Predictions of a model fitted to DFT for materials that may not exist (not first-principles results):

PdPt3Ti4 [P4/mmm], (211) surface | ML-DFT (PBEsol) | surface energy: 2.18 J/m2
MoTe$_{2}$ (molybdenum ditelluride) [P$\bar{6}$m2], I substitutional on Te | ML-HSE06 hybrid DFT (remark: further charges may be stable) | transition level above valence band (0/-1): 1.32 eV
CrTi$_{4}$N [P2$_{1}$/c] | ML-r2SCAN meta-GGA | bulk modulus: 147 GPa
YMnCrO5 [Pbam], at 300 K | ML-r2SCAN+U | isotopically pure lattice thermal conductivity: 9.9 W/(m K)
SnSrTe$_{2}$(001) surface [P2$_{1}$/c], from the bulk band edges | ML-HSE06 hybrid DFT | ionization energy: 4.48 eV
a-Ge$_{27}$Si$_{21}$Te$_{23}$Se$_{29}$ | ML-HSE06 hybrid DFT (remark: a learned potential made the glass) | predicted gap without tail states: 1.76 eV
Nb$_{6}$Rb$_{2}$C$_{3}$O$_{6}$(0001) surface [P$\bar{3}$1m] | ML-r2SCAN meta-GGA | work function: 1.58 eV
Al$_{2}$AcSr$_{2}$Sb$_{4}$ [Fmmm] | ML-r2SCAN+rVV10 | predicted band gap: 0.00 eV
amorphous As31Ge10Se36S23 | an ML model of a learned potential | density: 3.68 g/cm³
I41/amd Sn(100) on P6/mmm YCu5(0001) | ML-r2SCAN+rVV10 (remark: this method failed a lab check) | work of separation: 2.24 J/m²
ordered Sc$_{0.8}$Ga$_{0.2}$N [I4/m] | ML-r2SCAN meta-GGA | shear modulus: 150 GPa
a-Ga$_{0.7}$Sr$_{0.3}$O$_{1.085}$N$_{0.177}$ | ML-HSE06 hybrid DFT (remark: a learned potential made the glass) | predicted gap with tail states: 3.57 eV
Zr2N2O [P-3m1] | ML-r2SCAN meta-GGA | static permittivity: 35.1
Ir$_{2}$Zn$_{7}$Ti$_{4}$Zr$_{8}$Ca [P4/mmm] | ML-r2SCAN meta-GGA | plasma frequency: 2.02 eV
Ni$_{14}$VGe(103) surface [P4/mmm] | ML-r2SCAN meta-GGA | work function: 4.78 eV
GdCuTeS [P21/c], Gd on Cu's site | ML-r2SCAN with HSE06 band edges (remark: further charges may be stable) | transition level above valence band (+1/0): 1.07 eV